# Predictions of a model fitted to DFT for known or invented materials (not first-principles results)

Formula	Space group	System	Functional	Remark	Transition level above valence band (0/-1) [eV]
SrCaMg2Si2	Pnma	Ca vacancy	ML-r2SCAN with HSE06 band edges	further charges may be stable	0.00
Cu2CdSiTe4	I-42m	Fe on Cd's site	ML-r2SCAN+rVV10 with HSE06 band edges	further charges may be stable	1.14
LaBiCu2O2S2	P4mm	Bi vacancy	ML-r2SCAN with HSE06 band edges	further charges may be stable	0.03
Ba2 N4 Se13	P2_1/c	antimony atom occupying a selenium lattice site (Sb_Se)	ML-HSE06	further charges may be stable	0.97
ScPtSb	F-43m	Ge on Sb's site	ML-HSE06	further charges may be stable	0.02
Ag2 Ge1 S4 Zn1	I-4	zinc on the germanium site (Zn_Ge)	ML-r2SCAN with HSE06 band edges	further charges may be stable	0.56
Ag3 B2 Cs3 In4 Se12	C2	silver monovacancy (V_Ag)	ML-HSE06	further charges may be stable	0.27
Al1 N1	P4_2/mnm	magnesium atom occupying an aluminum lattice site (Mg_Al)	ML-HSE06	further charges may be stable	0.77
MgCrO4	P2/c	P on Cr's site	ML-HSE06	further charges may be stable	1.24
MgZnSe2	I-42d	Mg vacancy	ML-HSE06	further charges may be stable	1.09
O4 Sr1 W1	P4/nbm	nitrogen atom occupying an oxygen lattice site (N_O)	ML-r2SCAN with HSE06 band edges	further charges may be stable	2.47
Al2 Cu2 S1 Se3	C2	ruthenium atom occupying a copper lattice site (Ru_Cu)	ML-DD-RSH-CAM	further charges may be stable	2.82
Al2 S4 Zn1	R-3m	sulfur on the aluminum site (S_Al)	ML-r2SCAN+rVV10 with HSE06 band edges	further charges may be stable	0.69
Ag2 Ge1 Hg1 S2 Te2	C2	cobalt atom occupying a germanium lattice site (Co_Ge)	ML-r2SCAN+rVV10 with HSE06 band edges	further charges may be stable	0.38
In1 Mg2 N4 P1	Pmn2_1	nickel atom occupying an indium lattice site (Ni_In)	ML-HSE06	further charges may be stable	1.34
Ba3 Ga2 N4	C2/c	gallium on the nitrogen site (Ga_N)	ML-HSE06	further charges may be stable	1.51
Ba2 O1 Te1	P4/nmm	antimony atom occupying a tellurium lattice site (Sb_Te)	ML-HSE06	further charges may be stable	1.28
Ag2 Ba1 S3 Se1 Sn1	P1	aluminum atom occupying a tin lattice site (Al_Sn)	ML-HSE06	further charges may be stable	0.02
Ag1 Al1 Rb1 Te4 Y1	Ima2	bismuth atom occupying a tellurium lattice site (Bi_Te)	ML-DD-RSH-CAM	further charges may be stable	0.74
ZnGa2SiN4	I-42m	Ga on N's site	ML-HSE06	further charges may be stable	3.15
Al1 Cu2 In1 Te4	I-42m	silicon atom occupying an aluminum lattice site (Si_Al)	ML-r2SCAN+rVV10 with HSE06 band edges	further charges may be stable	1.11
CaRh2O4	C2	interstitial O	ML-r2SCAN with HSE06 band edges	further charges may be stable	1.57
ordered Ge0.1875Si0.8125	P1	aluminum atom occupying a germanium lattice site (Al_Ge)	ML-DD-RSH-CAM	further charges may be stable	0.02
Ba1 Be1 Ge1 O4	P-1	germanium monovacancy (V_Ge)	ML-HSE06	further charges may be stable	2.69